ML-r²SCAN predicts that KLiCeSe3 (P21/m) has a r2SCAN gap without the coupling of 1.0 eV. ML-r²SCAN gives Sn₃TiCa₄O₁₂ (R3c) a r2SCAN gap without the coupling of 3.6 eV. ML-r²SCAN predicts that KCsGeCl₆ (P312) has a r2SCAN gap without the coupling of 3.3 eV. ML-r²SCAN gives Ga₃SmCaO₇ (Cmm2) (remark: 4f levels left out) a r2SCAN gap without the coupling of 3.9 eV. ML-r²SCAN predicts that C12H20N2O6 (P-1) has a r2SCAN gap without the coupling of 4.2 eV. ML-r²SCAN predicts that C4H12AlLi (P21/c) has a r2SCAN gap without the coupling of 5.5 eV. ML-r²SCAN predicts that C₈H₂₄Ge₂AlSb (P2₁/c) has a r2SCAN gap without the coupling of 3.9 eV. ML-r²SCAN predicts that GeSn2As3 (C2/m) has a r2SCAN gap without the coupling of 0.4 eV. ML-r²SCAN predicts that NaAgPb2Cl6 (R3) has a r2SCAN gap without the coupling of 3.7 eV. ML-r²SCAN predicts that sodium gallate (R-3m) has a r2SCAN gap without the coupling of 4.1 eV. ML-r²SCAN predicts that AlKGe₃O₈ (Cm) has a r2SCAN gap without the coupling of 3.9 eV. ML-r²SCAN predicts that Rb3Y3NpTeMoS9 (R-3m) has a r2SCAN gap without the coupling of 1.0 eV. ML-r²SCAN predicts that ordered Cs₀.₅Na₀.₅ZnAs (P-3m1) has a r2SCAN gap without the coupling of 0.8 eV. ML-r²SCAN predicts that Ba2HfTiP4O16 (P-1) has a r2SCAN gap without the coupling of 3.3 eV. ML-r²SCAN predicts that ZnCsCl₃ (Pm-3m) has a r2SCAN gap without the coupling of 2.3 eV. ML-r²SCAN predicts that C₆H₃BrF₅N (P-1) has a r2SCAN gap without the coupling of 4.0 eV. ML-r²SCAN predicts that Tm2SiAt2 (P-3m1) (remark: 4f levels left out) has a r2SCAN gap without the coupling of 0.2 eV. ML-r²SCAN gives Nb₃RbK₂S₆ (R-3m) a r2SCAN gap without the coupling of 0.8 eV. ML-r²SCAN gives B2(SO4)3 (R-3c) a r2SCAN gap without the coupling of 7.3 eV. ML-r²SCAN gives InAlTe₃ (P2₁/c) a r2SCAN gap without the coupling of 1.2 eV. ML-r²SCAN predicts that lanthanum sulfate (R-3) has a r2SCAN gap without the coupling of 5.5 eV. ML-r²SCAN gives FrRbHgPbF6 (Pm) a r2SCAN gap without the coupling of 2.9 eV. ML-r²SCAN predicts that N₄H₄SrO₆ (P2₁/c) has a r2SCAN gap without the coupling of 3.4 eV. ML-r²SCAN gives Ga₂AuCuF₄ (I-4) a r2SCAN gap without the coupling of 0.5 eV. ML-r²SCAN predicts that Ac2Sn2O7 (Fd-3m) has a r2SCAN gap without the coupling of 3.0 eV. ML-r²SCAN predicts that rubidium selenide (Fm-3m) has a r2SCAN gap without the coupling of 2.3 eV. ML-r²SCAN gives Zn₂PbK₂Se₄ (C2/m) a r2SCAN gap without the coupling of 1.7 eV. ML-r²SCAN predicts that Be₂KF₅ (C2) has a r2SCAN gap without the coupling of 8.3 eV. ML-r²SCAN predicts that Si₁₅H₂₄Br₂CuN₂₄O₈ (R3) has a r2SCAN gap without the coupling of 1.7 eV. ML-r²SCAN gives ReCs₂H₉ (C2/m) a r2SCAN gap without the coupling of 5.1 eV. ML-r²SCAN predicts that BSbO4 (P21/c) has a r2SCAN gap without the coupling of 2.7 eV. ML-r²SCAN gives Mo₃Sr₂Ba₄O₁₅ (P2₁/m) a r2SCAN gap without the coupling of 3.1 eV.